Neural-network predictions for real and hypothetical materials.

crystal, space group, system, method, result
BiTaO3, Fd-3m, (111) surface, ML-GGA-PBEsol, work function 3.92 eV
amorphous SiLaMgOx (Si:La:Mg = 61:32:7), -, -, an ML model of a learned potential, density 3.76 g cm⁻³
MgMn3Tl2SF15, Immm, -, ML-r2SCAN+U, estimated band gap Eg 1.54 eV
titanium niobium nitride (TiNbN), "P4/nmm, No. 129", -, ML-r²SCAN, estimated band gap Eg 0.00 eV